# Values estimated by a neural network for known or invented materials (not simulated directly)

ML-r2SCAN with HSE06's shift run on a-Si0.71Al0.25Na0.04O1.81 (remark: a learned potential made the glass; this method failed a lab check) finished: refractive index at 633 nm = 1.493
ML-r2SCAN with HSE06's shift run on amorphous Ta89Al11 oxynitride with 50% N (remark: a learned potential made the glass; this method failed a lab check) finished: refractive index at 633 nm = 2.489